Within ML-r2SCAN, monoclinic Ge2MnO6Sc (C2/c) is found to have an energy by which FM order is favored over the best competing order of -8 meV per magnetic atom.
Within ML-r2SCAN, hexagonal Al4Ga6Hf3Li3N4 (P6_3mc) (remark: probably metallic, and in good metals electrons carry most of the heat) is found to have a κ_min of 1.19 W/m-K.
C4H4SnO6S4 (C2/c) was studied in ML-r²SCAN+rVV10 shifted to the HSE06 gap, where its V-number equals 11.6.
Within ML-r2SCAN, Ba3Te2O9 (P63/mmc) is found to have a m_e*[001] of 0.55 mₑ.
Within ML-r²SCAN+rVV10, SrYAgTe2S (C2) (at 300 K) is found to have a lattice heat diffusivity of 0.73 mm²/s.
C incorporated on the O sublattice in orthorhombic BeKO4P (Pna2_1) was studied in ML-r²SCAN with HSE06 band edges (remark: further charges may be stable), where its E_CBM - E(1+/0) equals 3.14 eV.
Within ML-r²SCAN + SOC, rhombohedral Be3Br8Sr (R-3m) is found to have a r2SCAN gap with SOC of 5.01 eV.
CaBeP2O7 (P-1) was studied in ML-r²SCAN shifted to the HSE06 gap, where its V-number equals 85.
C11H12Br2N2Pd (P-1) was studied in ML-r²SCAN+rVV10 shifted to the HSE06 gap, where its threshold energy for direct absorption of 1 per micrometer equals 3.71 eV.
Within ML-r2SCAN, tetragonal Pd2Sc3Zr (P4/mmm) is found to have an elastic tensor component C13 of 74 GPa.
tetragonal Ag16Sn3Te11 (P4bm) was studied in ML-r2SCAN, where its phonon free energy at 298 K equals -82 meV per atom.
Within ML-r2SCAN, CdPdO2 (Pmna) is found to have an elastic tensor component C13 of 117 GPa.
Within ML-r²SCAN+U, rhombohedral Ca2FeHgO6 (R3) is found to have a phonon free energy at 100 K of 53.3 meV per atom.
Within ML-r2SCAN, orthorhombic Cu6Ga5In (Cmmm) is found to have a cohesive energy (E_coh) of 3.32 eV per atom.
Within ML-r2SCAN, monoclinic As2Na3O14Pa3 (P2_1/c) is found to have a κ_min of 0.90 W/m-K.
Sn8ON4 (P4/mmm) was studied in ML-r2SCAN, where its phonon free energy at 100 K equals 35.3 meV per atom.